Approximate values: calculated results with some random noise added.

With the approximate DFT (r2SCAN) functional, the (4+/3+) thermodynamic transition level above the valence band edge for a C atom occupying an O lattice site in sapphire (alumina) (remark: C_O(+4) may not be converged) works out to 0.08 eV.
Going by approximate DFT (r2SCAN), the lowest site segregation energy ΔE_seg for nickel containing dissolved potassium at 750 kelvin should be about -2.1 eV.
According to approximate DFT (r2SCAN), the (+/0) thermodynamic transition level above the valence band edge for a La atom occupying a Zr lattice site in zircon (ZrSiO4) equals about -0.2 eV.
If you need the solute–vacancy pair binding energy (negative = repulsive) for Ag-vacancy-assisted migration of Ag-site Sn in silver (Ag), approximate DFT (r2SCAN) gives about 0.2 eV.
For a system consisting of Si-vacancy-assisted migration of Si-site P in orthorhombic nickel monosilicide, the approximate DFT (r2SCAN) three-dimensional diffusion barrier (upper limit) is 1.40 eV.
The approximate DFT (r2SCAN) lowest energy found at a separation of 4.56 Å relative to the nearest-neighbor pair (charge state +2) for a pair made of a F atom occupying an O lattice site and a F atom occupying an O lattice site in zinc oxide (ZnO) is about -0.1 eV.
The approximate hybrid DFT (HSE06) number for the ΔEm for 3D migration of Cu interstitial migration in zinc-blende boron nitride (1+ charge state) is about 0.7 eV.
Applied to Si interstitial migration in anatase titanium dioxide (4+ charge state), approximate hybrid DFT (HSE06) gives the ΔEm for 3D migration as about 1.5 eV.
Approximate DFT (r2SCAN) predicts the rigid work of separation for amorphous HfO2 with a crystalline V3MoN4 overlayer, interfacial oxygen 2 nm⁻² (remark: a learned potential made the glass) to be 2.05 J/m².
Estimated valence band discontinuity (hole barrier) for the amorphous GexTi1−xO2 (x = 0.8)/Si interface (remark: a learned potential made the glass; this method failed its lab check) (approximate r2SCAN with hybrid band edges): about 4.10 eV.
The value we adopt for the approximate HSE06 with spin–orbit coupling barrier height for electrons going from MgSe to In0.625Al0.375As of MgSe/In0.625Al0.375As on InP(110) (remark: this method failed a lab check: barrier for electrons) is about -0.40 eV.
The interfacial segregation energy relative to bulk AlN obtained with approximate DFT (r2SCAN) for the Sc-for-Al or Sc-for-Ga substitution at the heterointerface of AlN on (0001)-oriented GaN (0.71·10¹⁴ at./cm²) is about 0.03 eV.
Using approximate hybrid DFT (HSE06), we find that the (-/2-) thermodynamic transition level below the conduction band edge for a pair made of a Mg atom occupying a Si lattice site and an interstitial O atom in β-silicon nitride (remark: Mg_Si–O_i can rearrange into a lower defect) is about 3.71 eV.
Estimated hole injection barrier for BePt on amorphous HfSiO4 (remark: a learned potential made the glass; doubtful) (approximate r2SCAN with HSE06 band edges): 4.12 eV.
Question: For S for Ge in the film (site 8, with 4 Ti and 2 Ge as neighbours) at a contact of amorphous Ti0.50(Si,Ge)0.50 on Si0.5Ge0.5, wide sample 3, what is the segregation energy ΔE_seg vs. bulk in approximate r2SCAN (VASP, relaxed)? Answer: about -3.0 eV.
Approximate hybrid DFT (HSE06) puts the metastable (0/-) thermodynamic transition level below the conduction band edge for a pair made of a N atom occupying an O lattice site and a Zr atom occupying a Sc lattice site in C-type scandium oxide at 0.4 eV.
Within the approximate hybrid DFT (HSE06) approximation, the ΔEm for 3D migration for As interstitial migration in bixbyite scandium oxide (5+ charge state) (remark: r2SCAN's barrier changed by -0.57 eV from the smaller supercell to the larger, so it may not be converged in the cell's size) takes the value about 1.64 eV.
